Estimates, from a fitted model

# ML-estimated total thermal conductivity [W/(m K)]; ML-estimated mean atomic volume [Å³]; ML-estimated highest phonon frequency [cm^-1]; ML-estimated bulk modulus K [GPa]
CrIF$_{8}$: 1.13 14.54 721 16.5
Ba$_{0.7}$Ca$_{0.3}$Cu$_{6}$As$_{2}$ (barium calcium copper arsenide): 14.7 16.30 241 76
Na$_{3}$FSe$_{3}$: 0.91 22.6 345 22.6
LiY$_{0.25}$Lu$_{0.75}$F$_{4}$ (lithium yttrium lutetium fluoride): 3.81 11.68 505 85
ZrCu$_{3}$Te$_{4}$ (zirconium copper telluride): 2.63 25.6 223 36.3
HfGeSn: 19.5 20.1 221 111
Ba5Sb3O12F: 1.55 17.09 818 80
Ba$_{2}$NdNbSe$_{6}$ (barium neodymium niobium selenide): 0.54 28.2 257 53
CaPd$_{2}$O$_{5}$ (calcium palladium oxide) (Pbca, #61): 7.9 12.20 667 125
Ca$_{2}$Ni$_{12}$As$_{7}$ (calcium nickel arsenide): 7.6 13.93 299 139
Cs$_{2}$Dy$_{2}$Si$_{2}$TiTe$_{10}$: 0.446 35.0 403 19.4
NbAsS: 6.6 17.24 390 140
Sr$_{3}$LaRhO$_{6}$ (strontium lanthanum rhodium oxide): 1.48 14.81 595 117
Tl$_{9}$SbSe$_{6}$: 0.312 29.4 181 23.2
Ba$_{0.29}$Sr$_{0.71}$SnO$_{3}$ (barium strontium tin oxide): 3.22 13.35 757 167
Zn$_{12}$Sr$_{3}$Sb$_{6}$As$_{4}$: 1.47 23.7 201 52
technetium(IV) fluoride: 2.76 13.06 700 27.4
LiY$_{0.78}$Lu$_{0.22}$F$_{4}$ (lithium yttrium lutetium fluoride): 4.45 11.86 488 83
Sb2.47As0.53S2: 0.95 24.9 300 37.1
I41/acd Eu2PtO4: 3.53 13.77 594 155
Y5V2Te2: 2.18 25.3 230 63
BiYbSCl$_{2}$: 0.92 26.0 330 39.7
P-1 CuSb2Te2Cl4: 0.67 28.2 279 21.8
Rb$_{2}$ScCl$_{5}$ (rubidium scandium chloride): 1.06 30.2 335 16.2
Ho1.92Ni0.08O3: 5.9 14.53 638 156
Sr₆ReSn₂O₄: 1.10 23.6 456 61
ordered In$_{0.8}$Ga$_{0.2}$P: 14.8 24.3 349 71
TlV$_{4.95}$Ta$_{0.05}$Se$_{8}$ (thallium vanadium tantalum selenide): 1.56 20.1 320 69
ZnHF: 3.99 11.27 1609 36.5
Sr$_{6}$Ge$_{2}$NF: 0.82 26.9 371 46.4
YN$_{0.96}$V$_{0.04}$ (Fm$\bar{3}$m, #225): 9.1 14.40 321 177
Ge0.02Si2.98N3.71O0.22: 32.5 11.08 1080 229